crystal, space group, case, method, remark, result
Y3SrAl8, P3m1, -, ML-DFT-r2SCAN, -, bulk modulus 75 GPa
TlCd3O(OH)4F3, P1, (012) surface, ML-r2SCAN+rVV10, -, γ_surf 0.74 J m⁻²
Ge in the Cu matrix (T = 900 K), -, -, ML-DFT-r2SCAN, -, grain-boundary segregation free energy ΔG_seg -0.37 eV
"SiBOxNy glass (Si:B = 87:13, O:N = 94:6)", -, -, ML-DFT-r2SCAN, a learned potential made the glass, total dielectric constant (electronic + ionic) 3.90
copper hypophosphite, P2_1/c, -, ML-r2SCAN+rVV10, -, ΔE_f -1.10 eV per atom
NbRuAs, P-62m, (11-21) surface, ML-DFT-r2SCAN, -, workfunction 4.37 eV
In2AlP3, I-4m2, Mg substitutional on In (Mg_In), "an ML model of the study of a defect (r2SCAN, against HSE06's band edges)", further charges may be stable, "defect formation energy (DFE) with E_F at the center of the band gap, under defect-favoring growth conditions 0.24 eV"
NiAl(110)/1L Bi2Te3 contact, -, -, ML-r2SCAN+rVV10 with HSE06 band edges, this method failed a lab check, Schottky barrier to the conduction band -0.73 eV
monolayer GaSe on PdTe2, -, -, ML-r2SCAN+rVV10, -, unrelaxed work of adhesion 0.25 J m⁻²
film of Cd(0001) on B-terminated ScB2(0001), -, -, ML-r2SCAN+rVV10, this method failed a lab check, interfacial work of separation 2.18 J m⁻²
CsNpAsS, R-3c, -, ML-r2SCAN+rVV10, -, effective hole mass 1.35 mₑ
Ge0.05Sb0.34Se0.09S0.52 glass, -, -, ML-r2SCAN+rVV10, a learned potential made the glass, modulus of elasticity 19.1 GPa
Zr2Cu4Zn5, Fmmm, -, ML-DFT-r2SCAN, -, predicted E_gap 0.00 eV
amorphous Ta51Co11B17Al21, -, -, ML-DFT-r2SCAN, a learned potential made the glass; the modulus is about 15% above a fully relaxed glass's, modulus of elasticity 183 GPa
MgGa2SiAs4, I-42m, Al substitutional on Mg (Al_Mg), ML-DFT-HSE06, further charges may be stable, trap level E_t − E_v (+1/0) 1.59 eV
Ge0.23Sb0.09Se0.68 glass, -, -, an ML model of a learned potential, -, ρ 4.21 g/cm^3
diantimony tetroxide, C2/m, -, ML-r2SCAN+rVV10, -, m_e* 0.69 mₑ
ruthenium, P6_3/mmc, dilute-limit Co incorporation, ML-DFT-r2SCAN, -, solution enthalpy referenced to the pure solute element 0.57 eV
scandium disilicate, C2/m, "Sc diffusion via vacancies, ion charge: 3, path: the easiest", ML-r2SCAN on a learned potential's paths, -, E_mig 1.76 eV
LaHf3CuGe4AsSe14, P-1, -, ML-r2SCAN+D4, -, bulk modulus 26.7 GPa
Sc2Se2O, C2/m, calculated at 300 K, ML-DFT-r2SCAN, -, isotopically pure κ_ph 5.2 W/mK
BP, P63mc, "C on P's site, in the growth that favours it most", ML-r2SCAN with HSE06 band edges, further charges may be stable, defect formation energy E^f for a mid-gap Fermi level 1.36 eV
HoPtIn, Pnma, -, ML-DFT-r2SCAN, -, bulk resistivity at room temperature 34.1 μΩ·cm
Mg3Ti14Cu9Po2O44, P-1, -, ML-DFT-r2SCAN, without LO-TO splitting, maximum zone-center phonon frequency (no LO-TO splitting) 780 cm^-1
BaAl2Sb2O7, R32, "(01-12) surface, from the bulk band edges", ML-DFT-HSE06, -, IP 6.61 eV
BeThSiO5, P2_1/c, (11-1) surface, ML-DFT-r2SCAN, -, IP 6.83 eV
Nb3Mn2Ga3, Immm, (010) surface, ML-DFT-r2SCAN, -, γ_surf 1.78 J m⁻²
ThIr5Si3, Pnma, (100) surface, ML-RPBE, -, "CO adsorption energy using the revised PBE functional of Hammer, Hansen and Nørskov -1.83 eV"
Al17O21N3, "P1, triclinic", "lead incorporated on the nitrogen sublattice, at the allowed chemical potentials that minimize its formation energy", ML-r2SCAN with HSE06 band edges, further charges may be stable, defect formation energy E^f for a mid-gap Fermi level 6.25 eV
NbOxNy glass (O:N = 36:64), -, -, ML-r2SCAN+rVV10, a learned potential made the glass, ρ 5.08 g/cm^3
IrF3(01-12)/Ca4P2O(110) interface, -, -, ML-r2SCAN+rVV10, this method failed a lab check, interfacial work of separation 2.23 J m⁻²
carbon, P6_3/mmc, dilute-limit Mo incorporation, ML-r2SCAN+rVV10, -, solution enthalpy referenced to the pure solute element 4.74 eV